Predictions of a model fitted to DFT for real and hypothetical materials.

At the ML-r²SCAN level, the (112) surface of Pr2Ni4GaP3 (P-4m2) shows a workfunction of 3.8 eV.
According to ML-r2SCAN+U, a neutral Cu vacancy in SrCu3O3 (Cmmm) (Cu-rich) has an E_form of 0.6 eV.